ML estimates for materials that may not exist:

ML-DFT-r2SCAN predicts that orthorhombic Si3SnGe2N8 (P2_12_12_1, No. 19) (remark: without LO-TO splitting) has a highest optical phonon frequency at Γ of 1073 cm^-1.
ML-DFT-r2SCAN predicts that the (100) surface of cubic ZrRh7 (Fm-3m, No. 225) has a γ_surf of 2.52 J/m^2.
ML-DFT-r2SCAN gives paired In-on-Ca and Ca-on-In antisites in orthorhombic Ca3In3Cu2Sn4Pt2 (Fdd2, No. 43) (charge: 0) a close anti-site pair energy of 1.01 eV.
ML-r2SCAN with HSE06 band edges gives a Li_Sr center in monoclinic Sr9Cu2Zn4O14 (C2/m, No. 12) (in the growth that favours it most) (remark: further charges may be stable) a defect formation energy E^f for a mid-gap Fermi level of 0.82 eV.
ML-DFT-r2SCAN predicts that cubic Er4Ag3Cu (Im-3m, No. 229) has a shear modulus μ of 33.6 GPa.
ML-DFT-HSE06 predicts that TiNbH14C13SI5 (C2/c) has an estimated bandgap energy of 1.68 eV.
ML-DFT-r2SCAN gives the Ni3Hf–a-ZrO2 interface (remark: a learned potential made the glass; this method failed a lab check) an effective workfunction Φ_eff of 4.05 eV.
ML-r2SCAN+rVV10, quasi-harmonic to first order predicts that tetragonal NbInB (P4/mmm, No. 123) has a r2SCAN-calculated average linear thermal expansivity at T = 300 K of 9.7 ppm/°C.
ML-r2SCAN+rVV10 predicts that amorphous Ge39Se55Te6 (remark: a learned potential made the glass) has an E of 21.0 GPa.
ML-DFT-r2SCAN predicts that the (110) surface of orthorhombic In2S3 (Cmc2_1, No. 36) has an ionization energy of 6.64 eV.
ML-r2SCAN+rVV10 gives C2/c Cu6Sn5(001) on Fm-3m CoSi2(111) (remark: this method failed a lab check) a work of separation per unit area of 2.09 J/m^2.
ML-r2SCAN+U+rVV10 gives tetragonal Mn2ZrF8 (I-4, No. 82) a valence-band hole effective mass of 20.2 m0.